Q: What does ML-r2SCAN+rVV10 give for the hexagonal WS2(0001)/pyrite-type RuTe2(100) interface (remark: this method failed a lab check)?
A: The work of separation is 0.31 J m-2.

Task: estimate the ML-r2SCAN+rVV10 result for the spinel ZnCr2O4(110)/cubic Ge(100) interface (remark: this method failed a lab check).
Answer: work of separation 1.42 J m-2

Q: What does ML-r2SCAN+rVV10 give for Pa-3 MgTe2(100) on P-4m2 Ga2AsP(112) [zincblende (110)], fit 2 (remark: this method failed a lab check)?
A: The work of separation is 0.50 J m-2.

Task: estimate the ML-r2SCAN+rVV10 result for R-3m Y2C(0001) on Pnma GeS(100) (remark: this method failed a lab check).
Answer: work of separation 2.36 J m-2

Task: estimate the ML-r2SCAN+rVV10 result for the cubic LaMg(111)/cubic InAs(110) interface (remark: this method failed a lab check).
Answer: work of separation 2.21 J m-2

Task: estimate the ML-r2SCAN+rVV10 result for the orthorhombic NiSi(001)/tetragonal Ba2CaWO6(101) interface (remark: this method failed a lab check).
Answer: work of separation 1.51 J m-2

Q: What does ML-r2SCAN+rVV10 give for the tetragonal CoPt(101)/trigonal CaCd2P2(10-11) interface, coincidence cell 3 (remark: this method failed a lab check)?
A: The work of separation is 1.62 J m-2.

Q: What does ML-r2SCAN+rVV10 give for the orthorhombic BaPd(010)/hexagonal TiB2(10-12) interface (remark: this method failed a lab check)?
A: The work of separation is 1.99 J m-2.

Task: estimate the ML-r2SCAN+rVV10 result for the SnSe(010) [Cmcm]/trigonal SiO2(01-11) interface, coincidence cell 2 (remark: this method failed a lab check).
Answer: work of separation 0.81 J m-2

Q: What does ML-r2SCAN+rVV10 give for the rhombohedral RbSmO2(10-14)/Ruddlesden-Popper Ba2ZrS4(001) interface (remark: this method failed a lab check)?
A: The work of separation is 0.63 J m-2.

Q: What does ML-r2SCAN+rVV10 give for R-3m Ba3As2O8(01-12) on P63/mmc MoTe2(0001), fit 2 (remark: this method failed a lab check)?
A: The work of separation is 0.33 J m-2.

Task: estimate the ML-r2SCAN+rVV10 result for the rock-salt ThP(100)/trigonal Mg4Ta2O9(0001) interface (remark: this method failed a lab check).
Answer: work of separation 1.04 J m-2